Q: What does ML-HSE06 hybrid DFT give for Ba7NaY4Sb3O21 (100) (P-1) (from the bulk band edges)?
A: The IP is 6.34 eV.

Q: What does ML-r²SCAN with HSE06's shift give for non-crystalline Zr0.52Ge0.24Si0.15Sb0.09 (remark: a learned potential made the glass; this method failed a lab check)?
A: The predicted Tauc band gap is 2.55 eV.

Q: What does ML-r2SCAN meta-GGA give for non-crystalline Hf0.77Al0.15Ti0.08O1.925 (remark: a learned potential made the glass)?
A: The static relative permittivity εr is 18.3.

Task: estimate the ML-r2SCAN meta-GGA result for RbCuCdS2 (Cmme) (at 300 K).
Answer: phonon thermal conductivity of the isotopically pure crystal 0.83 W/(m·K)

Task: estimate the ML-HSE06 hybrid DFT result for Hf2NiBi3 (P-4m2).
Answer: predicted energy band gap 0.00 eV

Q: What does ML-r²SCAN+rVV10 with HSE06 band edges give for a film of cubic NaCl(100) on orthorhombic InS(100)?
A: The barrier height for holes going from NaCl to InS is -0.73 eV.

Q: What does ML-r2SCAN meta-GGA give for MgCd2Te3 (Cmc2_1) (temperature: 300)?
A: The κL (avg., isotopically pure, 300 K, r2SCAN-BTE) is 3.8 W/(m·K).

Task: estimate the ML-r2SCAN meta-GGA result for amorphous SiO2/HfO2 with an oxide layer of 75% Dy and 25% Nd (remark: a learned potential made the glass; this method failed a lab check; the HfO2 is largely crystalline).
Answer: ΔVth -0.440 V